Machine-learning estimates for materials that may not exist:

Compound & Space group & Functional & E_g (r2SCAN, no SOC) [eV] \\
\hline
monoclinic C6H8AgBrN2 & #14 & ML-r²SCAN & 2.97 \\